ML-r²SCAN gives the (1 1 2) surface of CaO (quicklime) (space group P4_2/mmc) (from the bulk band edges) a valence band maximum below the vacuum level of 3.71 eV. ML-r²SCAN predicts that a Ba5Ga6O14(0 0 1) slab (space group P2_1/c) (from the bulk band edges) has a valence band maximum below the vacuum level of 5.21 eV. ML-r2SCAN+U gives an O4STi(0 1 1) slab (space group Pnma) (from the bulk band edges) a valence band maximum below the vacuum level of 7.30 eV. ML-r²SCAN gives an As2BKNa2(0 0 1) slab (space group I4/mmm) (from the bulk band edges) a valence band maximum below the vacuum level of 2.42 eV. ML-HSE predicts that the (010) surface of LiV8O12 (space group Cc) (from the bulk band edges) has a valence band maximum below the vacuum level of 4.72 eV. ML-r2SCAN+rVV10 predicts that the (210) surface of Tl2SSe2 (space group Pnma) (from the bulk band edges) has a valence band maximum below the vacuum level of 4.67 eV. ML-HSE predicts that a B2MgO6Pb(10-11) slab (space group R-3) (from the bulk band edges) has a valence band maximum below the vacuum level of 8.60 eV. ML-r2SCAN+U predicts that a CrO5Pa(1 3 0) slab (space group C2) (from the bulk band edges) has a valence band maximum below the vacuum level of 6.59 eV. ML-r2SCAN+rVV10 predicts that a Ba4Br2N4W(0 0 1) slab (space group P2_1/m) (from the bulk band edges) has a valence band maximum below the vacuum level of 3.13 eV. ML-r²SCAN predicts that a Bi3Ca2Cu4O12Y(0 0 1) slab (space group P2_12_12) (from the bulk band edges) has a valence band maximum below the vacuum level of 4.51 eV. ML-HSE predicts that an Al15Li2O32TaZn6(10-110) slab (space group R-3m) (from the bulk band edges) has a valence band maximum below the vacuum level of 7.66 eV. ML-HSE gives a MoNa3O5(0 0 1) slab (space group P4/nmm) (from the bulk band edges) a valence band maximum below the vacuum level of 5.77 eV. ML-r2SCAN+rVV10 predicts that an AmCa2Na3O6(1 1 0) slab (space group C2/m) (from the bulk band edges) has a valence band maximum below the vacuum level of 3.60 eV. ML-r²SCAN predicts that an ordered Ba0.875Ca0.125O2(2 1 1) slab (space group I-42m) (from the bulk band edges) has a valence band maximum below the vacuum level of 3.64 eV. ML-r2SCAN+rVV10 predicts that a F8PdZr(0 1 1) slab (space group Cccm) (from the bulk band edges) has a valence band maximum below the vacuum level of 9.95 eV. ML-r²SCAN gives an O6ThZr2(0 0 1) slab (space group C2/c) (from the bulk band edges) a valence band maximum below the vacuum level of 6.61 eV. ML-HSE gives a Cu2MoSe4(2 1 1) slab (space group I-42m) (from the bulk band edges) a valence band maximum below the vacuum level of 5.80 eV. ML-HSE gives a MgO10P2Ti2(0 0 1) slab (space group P2_1/c) (from the bulk band edges) a valence band maximum below the vacuum level of 8.06 eV. ML-HSE predicts that a Cl9In2Nb3(1 1 0) slab (space group C2/m) (from the bulk band edges) has a valence band maximum below the vacuum level of 4.96 eV. ML-HSE gives a C9H18N4O5(0 0 1) slab (space group P2_1) (from the bulk band edges) a valence band maximum below the vacuum level of 6.55 eV. ML-HSE predicts that a K2MoO3Se(2 0 -1) slab (space group C2/m) (from the bulk band edges) has a valence band maximum below the vacuum level of 5.04 eV. ML-r2SCAN+rVV10 gives a C19H18N2(0 1 -1) slab (space group P-1) (from the bulk band edges) a valence band maximum below the vacuum level of 5.04 eV. ML-HSE gives a BaGeO7Si2(1 0 1) slab (space group I4/m) (from the bulk band edges) a valence band maximum below the vacuum level of 7.51 eV. ML-HSE predicts that a PdSbY(1 0 0) slab (space group F-43m) (from the bulk band edges) has a valence band maximum below the vacuum level of 3.65 eV.